two-layer ZnAl$_2$S$_4$ slab | ML-r²SCAN+rVV10 (remark: this method failed a lab check) | work of separation: 0.449 J/m²
bilayer LaF3 | ML-r²SCAN+rVV10 (remark: this method failed a lab check) | work of separation: 0.409 J/m²